Machine-learning estimates, not calculations

Task: estimate the surrogate r2SCAN+rVV10 result for Rb₂PtCl₆(111) on top of RbTmO₂(0001).
Answer: W_sep 0.5 J m⁻²